{"compound": "cubic barium fluoride (111) on a cubic indium phosphide (100) substrate", "method": "ML-r2SCAN+rVV10 with HSE06 band edges", "valence band discontinuity ΔE_v (positive if higher in the film) [eV]": -5.1}
{"compound": "glassy magnesium phosphorus oxynitride (P/(Mg+P) = 0.4, N/(N+O) = 0.4)", "method": "ML-r2SCAN+rVV10", "remark": "a learned potential made the glass", "Young's modulus (Y) [GPa]": 125}
{"compound": "Cu6Zn3Sn3Te4S8", "space_group": "#8", "system": "substitutional Al on the Zn site", "method": "ML-hybrid DFT (HSE06)", "remark": "further charges may be stable", "transition level ε(0/+1) measured from the VBM [eV]": 0.8}
{"compound": "I4/mmm SnF4(001) on Cmmm BiTi8O7(010)", "method": "ML-r2SCAN+rVV10", "remark": "this method failed a lab check", "work of separation [J/m^2]": 2.1}
{"compound": "(010) Ce12Te7Mo2Ru2 surface", "space_group": "#44", "method": "ML-DFT (r2SCAN)", "E_vac − E_F [eV]": 3.0}
{"compound": "SrVO2(NbO4)", "space_group": "#14", "system": "(100) facet, from the bulk band edges", "method": "ML-hybrid DFT (HSE06)", "ionisation energy [eV]": 9.1}
{"compound": "glassy Al0.47H0.53 (ρ = 1.948 g/cm³)", "method": "ML-DFT (r2SCAN)", "remark": "a learned potential made the glass", "static relative permittivity ε_r": 10}
{"compound": "ordered GeTe0.75S0.25", "space_group": "#12", "method": "ML-r2SCAN+rVV10", "elastic shear modulus [GPa]": 32}